{"formula": "NH4KI2", "sg": "I4_1/amd", "case": "300 K", "xc": "ML-r²SCAN+rVV10", "isotopically pure lattice thermal conductivity [W/(m K)]": 1.10}